formula  functional  remark  work of separation W_sep [J m⁻²]
MgCu2-type ScNi2(110) with a tetragonal FePt(001) overlayer  ML-r²SCAN+rVV10  this method failed a lab check  4.6
orthorhombic Sb2S3(100) with a monoclinic Y2MoO6(010) overlayer  ML-r²SCAN+rVV10  this method failed a lab check  0.5
cubic SiC2N4(111) with a hexagonal ScAl3C3(0001) overlayer  ML-r²SCAN+rVV10  this method failed a lab check  2.1
P6/mmm TaB2(0001) on F-43m ZnS(110), fit 3  ML-r²SCAN+rVV10  this method failed a lab check  2.5
cubic RuGe(100) with a tetragonal Ca2ZnN2(001) overlayer  ML-r²SCAN+rVV10  this method failed a lab check  1.9
monoclinic La2Si2O7(001) with a loellingite FeAs2(001) overlayer  ML-r²SCAN+rVV10  this method failed a lab check  1.0
monoclinic Lu2WO6(100) with a D8m W5Si3(100) overlayer  ML-r²SCAN+rVV10  this method failed a lab check  1.7
tetragonal BaTiO3(100) with a trigonal Ho2O2Se(01-11) overlayer  ML-r²SCAN+rVV10  this method failed a lab check  1.7
cubic GaN(110) with a cubic ZrIr3(111) overlayer  ML-r²SCAN+rVV10  this method failed a lab check  3.0
P-3m1 BaMg2Sb2(10-11) on Pnma TaVO5(100)  ML-r²SCAN+rVV10  this method failed a lab check  0.6
Fd-3m LaMg2(110) on C2/m Ga2O3(100)  ML-r²SCAN+rVV10  this method failed a lab check  1.6
I4/mmm Gd2BiO2(001) on C2/c Ta2O5(100)  ML-r²SCAN+rVV10  this method failed a lab check  2.3